# Machine-learning estimates

ML-r2SCAN predicts that the B5C2P5(01-11) surface (space group P3m1) has an ionization potential of 5.37 eV.